Estimates from a network trained on simulations for known or invented materials.

C3H3MnLiO6 [P213] by ML-r²SCAN+U+rVV10 shifted to the HSE06 gap → maximum theoretical PV efficiency for a 0.5-micrometer-thick absorber (direct absorption only) 0 %
C9H13Zn [P-1] by ML-r²SCAN+rVV10 shifted to the HSE06 gap → estimated offset of the absorption onset above the band gap 0.08 eV
TaRuRhAg [Pmmm] by ML-DFT (r2SCAN) → hyperbolic spectral bandwidth Δ(ħω) 0.00 eV
ScNiGa3 [P3m1] by ML-DFT (r2SCAN) → elastic constant C44 52 GPa
Mo4PtGa [Cmmm] by ML-DFT (r2SCAN) → reflectance at a wavelength of 550 nm 59 %
GaZr3O9 [P21/m] by ML-DFT (r2SCAN) → average elastic wave velocity vm 3.6 km/s
Pu2Pt2In [P4/mbm] by ML-DFT (r2SCAN) → density 15 g/cm³
SrV2O6 [P-1] by ML-DFT (r2SCAN) → wavenumber ν̃ of the most intense IR line 655 cm^-1